ML-r2SCAN shifted to the HSE06 gap gives Rb3In2RhO6 (space group P-1, triclinic) a photovoltaic efficiency limit of a 0.5 μm film from direct optical transitions of 2.8 %.